Predictions of a model fitted to DFT for real and hypothetical materials (not first-principles results):

We ran ML-DFT-r2SCAN on Hf4MoC5 (I4/m) and found that its ΔH$_{f}$ is -0.84 eV/atom.
When MnPa4O10 (I4/m) is calculated with ML-r2SCAN+U, the ΔH$_{f}$ is -3.73 eV/atom.
When CaPdAu$_{2}$ intermetallic (P4/mmm, No. 123) is calculated with ML-DFT-r2SCAN, the ΔH$_{f}$ is -0.63 eV/atom.
When the yttrium palladium oxide Y$_{6}$Pd$_{5}$O$_{15}$ (C2, No. 5) is calculated with ML-DFT-r2SCAN, the ΔH$_{f}$ is -2.46 eV/atom.
We ran ML-r2SCAN+rVV10 on the copper beryllium telluride CuBeTe$_{2}$ (R3m, No. 160) and found that its ΔH$_{f}$ is -0.18 eV/atom.
When K2Sr2Al3GaF18 (Pnma) is calculated with ML-DFT-r2SCAN, the ΔH$_{f}$ is -3.74 eV/atom.
When Si$_{24}$Ge$_{16}$C$_{39}$ (Pca2$_{1}$, No. 29) is calculated with ML-DFT-r2SCAN, the ΔH$_{f}$ is -0.10 eV/atom.
We ran ML-r2SCAN+rVV10 on MgGa$_{2}$O$_{4}$ (magnesium gallate) (P-3m1, No. 164) and found that its ΔH$_{f}$ is -2.32 eV/atom.
We ran ML-DFT-r2SCAN on the barium protactinium sulfide BaPaS$_{3}$ (Pnma, No. 62) and found that its ΔH$_{f}$ is -2.18 eV/atom.
When Ag$_{2}$CdPbTe$_{2}$Se$_{2}$ (Fmm2, No. 42) is calculated with ML-r2SCAN+rVV10, the ΔH$_{f}$ is -0.24 eV/atom.
When ordered Mg$_{0.25}$Cd$_{0.6875}$Zn$_{0.0625}$Te (I-42m, No. 121) is calculated with ML-HSEsol, the ΔH$_{f}$ is -0.66 eV/atom.
When Sc4AsTe4 (C2/m) is calculated with ML-r2SCAN+rVV10, the ΔH$_{f}$ is -1.49 eV/atom.
We ran ML-r2SCAN+rVV10 on the tin iridium oxide SnIr$_{2}$O$_{6}$ (R-3m, No. 166) and found that its ΔH$_{f}$ is -1.11 eV/atom.
We ran ML-DFT-r2SCAN on Ti2HgCdB3 (P-3m1) and found that its ΔH$_{f}$ is -0.67 eV/atom.
We ran ML-DFT-r2SCAN on Sr3Sn4Ag2S8 (P-1) and found that its ΔH$_{f}$ is -1.08 eV/atom.
When Ge$_{2}$TeSe$_{6}$ (Cc, No. 9) is calculated with ML-r2SCAN+rVV10, the ΔH$_{f}$ is -0.16 eV/atom.